Machine-learning estimates (not simulated directly):

Calculations on LaFeGeH (space group Im-3m, #229) with ML-r2SCAN yield a bulk modulus of 79 GPa.
Calculations on ScRh2Si2 (space group I4/mmm) with ML-r2SCAN yield a bulk modulus of 178 GPa.
Calculations on Si3As3RuPt (space group Pmma, #51) with ML-r2SCAN yield a bulk modulus of 139 GPa.
With ML-r2SCAN, we obtain for W3Ru3Cd (space group P-3m1, #164) a bulk modulus of 251 GPa.